# Machine-learning estimates for materials that may not exist

| Compound | Theory | Remark | Work of separation [J/m²] |
|---|---|---|---|
| tantalum monoboride (111)/calcium(111) interface | ML-r²SCAN+rVV10 | this method failed a lab check | 2.3 |
| strontium molybdate (001)/thallium(0001) interface | ML-r²SCAN+rVV10 | this method failed a lab check | 0.4 |
| B-ended dimolybdenum boride (001)/calcium(111) interface | ML-r²SCAN+rVV10 | this method failed a lab check | 2.4 |
| disilicon dinitride oxide (010)/lead(001) interface | ML-r²SCAN+rVV10 | this method failed a lab check | 0.8 |
| Sn(100) on HfC(001) (rock salt structure) | ML-r²SCAN+rVV10 | this method failed a lab check | 1.4 |
| Cu(001) on ReB2(11−20) (rhenium diboride structure) | ML-r²SCAN+rVV10 | this method failed a lab check | 4.1 |
| lithium phosphate (110)/nickel(001) interface | ML-r²SCAN+rVV10 | this method failed a lab check | 0.7 |
| V(110) on Ta2Si(101) (CuAl2 structure) | ML-r²SCAN+rVV10 | this method failed a lab check | 4.9 |
| osmium diboride (210)/silver(001) interface | ML-r²SCAN+rVV10 | this method failed a lab check | 2.3 |
| lanthanum hexaboride (111)/thallium(0001) interface | ML-r²SCAN+rVV10 | this method failed a lab check | 0.8 |
| tantalum(V) nitride (011)/copper(001) interface | ML-r²SCAN+rVV10 | this method failed a lab check | 1.6 |
| Ce(001) on TiO2(100) (rutile structure) | ML-r²SCAN+rVV10 | this method failed a lab check | 2.1 |
| tantalum hemicarbide (01−11)/vanadium(110) interface | ML-r²SCAN+rVV10 | this method failed a lab check | 4.7 |
| rutile-structured titanium dioxide (101)/osmium(0001) interface | ML-r²SCAN+rVV10 | this method failed a lab check | 1.7 |
| lithium phosphate (110)/iridium(001) interface | ML-r²SCAN+rVV10 | this method failed a lab check | 0.8 |
| Os(0001) on LiAlO2(100) (γ-LiAlO2 structure) | ML-r²SCAN+rVV10 | this method failed a lab check | 0.7 |
| Ta-ended ditantalum boride (001)/Cu₃Au(111) interface | ML-r²SCAN+rVV10 | this method failed a lab check | 4.1 |
| tantalum pentoxide (100)/cobalt aluminide (110) interface | ML-r²SCAN+rVV10 | this method failed a lab check | 1.2 |
| palladium silicide (10−11)/nickel(001) interface | ML-r²SCAN+rVV10 | this method failed a lab check | 3.4 |
| Sn-ended titanium tin carbide (0001)/thallium(0001) interface | ML-r²SCAN+rVV10 | this method failed a lab check | 1.2 |
| W(110) on KMgF3(110) (cubic perovskite structure) | ML-r²SCAN+rVV10 | this method failed a lab check | 0.8 |
| La-ended lanthanum oxyorthosilicate (010)/lanthanum(111) interface | ML-r²SCAN+rVV10 | this method failed a lab check | 1.3 |
| diniobium carbide (01−11)/tin(100) interface | ML-r²SCAN+rVV10 | this method failed a lab check | 2.4 |
| magnesium silicon nitride (100)/iron(110) interface | ML-r²SCAN+rVV10 | this method failed a lab check | 2.6 |
| Sb(0001) on WO2(100) (tugarinovite structure) | ML-r²SCAN+rVV10 | this method failed a lab check | 0.6 |
| Ir(111) on Sc2O3(110) (bixbyite structure) | ML-r²SCAN+rVV10 | this method failed a lab check | 1.5 |
| tungsten dioxide (100)/rhenium(0001) interface | ML-r²SCAN+rVV10 | this method failed a lab check | 2.4 |
| Ta-ended ditantalum nitride (0001)/AgMg(110) interface | ML-r²SCAN+rVV10 | this method failed a lab check | 3.3 |
| zinc fluoride (110)/nickel(111) interface | ML-r²SCAN+rVV10 | this method failed a lab check | 0.8 |
| RuAl(110) on TiSi-ended Ti5Si3(10−11) (Mn5Si3 structure) | ML-r²SCAN+rVV10 | this method failed a lab check | 3.9 |
| indium tantalate (−111)/silver(111) interface | ML-r²SCAN+rVV10 | this method failed a lab check | 0.8 |
| diplatinum silicide (100)/cobalt aluminide (110) interface | ML-r²SCAN+rVV10 | this method failed a lab check | 3.5 |